Compound & Symmetry & System & Method & Energy of formation [eV] \\
\hline
Pt3Si7 & Im-3m & neutral Si vacancy, Si-rich regime & ML-r²SCAN & -0.13 \\
BaCu2Te2 & Pnma & neutral Te vacancy, Te-rich regime & ML-r2SCAN+rVV10 & 2.79 \\